# Estimates from a network trained on simulations for materials that may not exist (not calculations)

Q: What does ML-r2SCAN and r2SCAN+rVV10 give for HPbSe [P21/c]?
A: The static ε_r is 35.9.

Q: What does ML-r2SCANh give for O22Sb6Sr2Zn3 [C2/c]?
A: The static ε_r is 13.2.

Q: What does ML-DFT-r2SCAN give for In2O6Sr3 [Cmcm]?
A: The static ε_r is 16.4.

Q: What does ML-r2SCAN+U give for NiO6S2 [P21/c]?
A: The static ε_r is 6.29.